Surrogate-model predictions

1. Ni(111) deposited on TiTc(100): ML-r2SCAN+rVV10 work of separation (WoS) 4.6 J/m2
2. Fd-3m HfMo2(100) on P63mc GaN(11-20): ML-r2SCAN+rVV10 (remark: this method failed a lab check: work of separation) work of separation (WoS) 3.6 J/m2
3. CuS2(110) deposited on PaN(100): ML-r2SCAN+rVV10 work of separation (WoS) 2.9 J/m2
4. Rb2PtC2(10-10) deposited on orthorhombic BiVO4(010): ML-r2SCAN+rVV10 work of separation (WoS) 0.6 J/m2
5. PaAs(100) deposited on Hf3Te2(001): ML-r2SCAN+rVV10 work of separation (WoS) 0.6 J/m2
6. NbFeSb(100) deposited on WSe2(0001): ML-r2SCAN+rVV10 work of separation (WoS) 0.9 J/m2
7. Zr5Si3(0001) deposited on Hf5Si3(0001): ML-r2SCAN+rVV10 work of separation (WoS) 4.7 J/m2
8. YCo5(0001) deposited on Sr3V2O8(0001): ML-r2SCAN+rVV10 (remark: this method failed a lab check: work of separation) work of separation (WoS) 0.9 J/m2
9. HfIr3(111) deposited on CaMg2Sb2(0001): ML-r2SCAN+rVV10 (remark: this method failed a lab check: work of separation) work of separation (WoS) 2 J/m2
10. Re(0001) deposited on PbF2(111): ML-r2SCAN+rVV10 (remark: this method failed a lab check: work of separation) work of separation (WoS) 0.9 J/m2
11. FeNi3(100) deposited on HgI2(001): ML-r2SCAN+rVV10 (remark: this method failed a lab check: work of separation) work of separation (WoS) 1.5 J/m2
12. In(001) deposited on Zr5Te4(100): ML-r2SCAN+rVV10 work of separation (WoS) 1.1 J/m2